Every entry in this file is a machine-learned estimate of what the listed functional would return, not a calculated or measured result. Some random noise has been added.

Within surrogate r²SCAN+rVV10, the relaxed work of separation (cost per unit area of detaching the film, with the impurity on the more favourable face) for HfO<sub>2</sub>(110) (polar orthorhombic hafnia structure) coated with Ir(111), with O at 1/3 monolayer coverage at the boundary (remark: this method failed a lab check: a work of adhesion's change between two substrates) comes to 1.1 J/m².
The binding energy of the complex (neutral defects, energy cost of separating the pair) for a complex of a bismuth-for-zirconium substitution and vanadium in an interstitial position in zircon-type ZrSiO4, according to surrogate HSE06, is 2.6 eV.
Within the surrogate r²SCAN approximation, the interfacial segregation energy for the H_i defect at the buried interface of VP<sub>4</sub>-covered SiGe(100) (remark: an idealized interface) takes the value -1.0 eV.
Within the surrogate HSE06 approximation, the pairing energy (positive means attraction) for neutral pair from neutral constituents for the complex formed by the N interstitial and a Ba-on-Ga substitution in 3C-GaP takes the value about 1.3 eV.
For a system consisting of a vacant site bordered by two C in substitutional positions in Ge with one Co atom in an interstitial position attached (remark: all defects neutral), the surrogate HSE06 interstitial trapping energy is 3.5 eV.
In the surrogate r²SCAN description of an extra O atom between lattice sites at the Sr/Si(100) interface (remark: an idealized interface), the dopant segregation energy is about -3.0 eV.
For Fe(110) in contact with SrF<sub>2</sub>(111) (fluorite type) across an interface containing S at 0.13 monolayer coverage (remark: not checked against measurements), the impurity-modified work of separation expected from surrogate r²SCAN is 0.2 J/m².
For Os(0001) on Ta<sub>2</sub>C(01-12) (anti-CdI2 type) with 3.3e14 atoms/cm² of Cl where the two meet (remark: this method has passed no lab check, and failed one on pairs that react), the surrogate r²SCAN+rVV10 relaxed separation work is 2.36 J/m².
Property: E_b for neutral defects (positive = bound); system: Nb on In's site next to S on O's site in bixbyite In2O3 (Ia-3); surrogate HSE06 value: -0.6 eV.
For the work of separation for RuAl(110) deposited over O at an areal density of 10.5 nm^-2 on YB<sub>2</sub>(10-11) (aluminium diboride type) (remark: this method has passed no lab check, and failed one on pairs that react), the surrogate r²SCAN+rVV10 value is 0.99 J/m².
Method: surrogate r²SCAN; property: impurity-modified work of separation; structure: a layer of Pt(001) on a substrate of RuO<sub>2</sub>(101) (rutile type) with 5.5e14 atoms/cm² of O sandwiched between them (remark: not checked against measurements); value: about 1.3 J/m².
We consider the P_Si–Bᵢ complex in zinc blende Si₀.₅Ge₀.₅ (ordered alloy phase), for which the surrogate HSE06 binding energy (positive if they attract) (between neutral defects) is about 1.7 eV.
The surrogate r²SCAN+rVV10 result for the work of separation (relaxed, with the impurity staying on whichever surface gives the lower energy) of Bi(0001) on ZrSiO<sub>4</sub>(101) (zircon type) with B at a dose of 6.8e14 cm^-2 between them (remark: this method failed a lab check: a work of adhesion's change between two substrates) is about 1.0 J/m².
For the dopant segregation energy (best interface site relative to the semiconductor interior, negative if the interface is preferred) for an interface between a-Al<sub>2</sub>Hf<sub>2</sub>O<sub>7</sub> and Si(100) containing Mg on a host lattice site (remark: an idealized interface; a learned potential made the glass), the surrogate r²SCAN value is -1.2 eV.
Q: What is the surrogate r²SCAN segregation energy per atom (most stable interface position minus a position inside the semiconductor) for a substitutional Sb atom at the interface that Si(100) forms with Nb<sub>2</sub>Se (remark: an idealized interface)? A: about -1.18 eV.
The predicted binding energy of the complex for neutral defects (energy cost of separating the pair) for substitutional Pd on the Ge site next to Na at an interstitial site in zincblende Si0.5Ge0.5 (an ordered alloy), using surrogate HSE06, is 1.4 eV.
Within surrogate HSE06, the pair binding energy (neutral pair from neutral constituents, positive = bound) for Cr on Ge's site next to interstitial Ta in zinc-blende SiGe (F-43m, an ordered alloy) comes to 2.5 eV.
The surrogate HSE06 result for the E$_b$ (neutral defects, > 0 is attractive) of a defect pair of a hydrogen interstitial defect and a zirconium interstitial defect in zinc-blende InP is 1.79 eV.
